Machine-learning estimates, not calculations

[estimated r2SCAN+rVV10] cubic TiRe(100) on top of orthorhombic W2C(111): interfacial work of separation = 6.19 J m⁻²
[estimated r2SCAN+rVV10] Cr(110) on Al-ended LiAlO2(101) (γ-LiAlO2 structure) (remark: this method failed a lab check: a work of adhesion's change between two substrates): interfacial work of separation = 1.91 J m⁻²
[estimated r2SCAN+rVV10] cubic Al(100) on top of cubic Nb(111): interfacial work of separation = 3.7 J m⁻²
[estimated r2SCAN+rVV10] cubic Au(100) on top of cubic Co2MnSi(111): interfacial work of separation = 3.18 J m⁻²
[estimated r2SCAN+rVV10] P63/mcm Hf5Al3N(0001) on P63/mmc Ti2GaN(0001): interfacial work of separation = 4.41 J m⁻²
[estimated r2SCAN+rVV10] cubic Rb2PtCl6(100) on top of tetragonal BaS3(001): interfacial work of separation = 0.23 J m⁻²
[estimated r2SCAN+rVV10] Pd(111)/C(001) (diamond type) interface (remark: this method failed its lab check): interfacial work of separation = 3.75 J m⁻²
[estimated r2SCAN+rVV10] cubic Nb3Ge(111) on top of cubic Cu(110): interfacial work of separation = 3.91 J m⁻²
[estimated r2SCAN+rVV10] tetragonal TaRu(101) on top of cubic SiGe(110) (remark: this method failed a lab check: work of separation): interfacial work of separation = 3.71 J m⁻²
[estimated r2SCAN+rVV10] P21/m ZrTe3(001) on Fd-3m SrPd2(100): interfacial work of separation = 1.52 J m⁻²
[estimated r2SCAN+rVV10] Fm-3m Rb2Se(111) on Cmcm InVO4(010): interfacial work of separation = 0.48 J m⁻²
[estimated r2SCAN+rVV10] Nb(110) on Ta3N5(011) (pseudobrookite structure) (remark: this method failed its lab check): interfacial work of separation = 2.76 J m⁻²